Machine-learning estimates for materials that may not exist:

[ML-r²SCAN] 89Nb2O5–11Y2O3 glass (mol%) (remark: a learned potential made the glass): ε_s = 23.0
[ML-r²SCAN] As6Se82Te12 glass (remark: a learned potential made the glass): ε_s = 11.7
[ML-r²SCAN] Ge44Ga22Te34 glass (remark: a learned potential made the glass): ε_s = 20.5
[ML-r²SCAN] 29.8Ga2O3–22.9In2O3–30.5WO3–16.8SrO glass (mol%) (remark: a learned potential made the glass): ε_s = 12.9